Crystal & Space group & System & Theory & Remark & Result \\
\hline
KScZrO$_4$ (potassium scandium zirconium oxide) & #113 & - & ML-r²SCAN & - & mean electron effective mass 0.94 electron masses \\
Sr2ZnBiP & P21/m & Li on Sr's site & ML-r2SCAN+rVV10 with HSE06 band edges & further charges may be stable & transition level above valence band (0/-1) 0.00 eV \\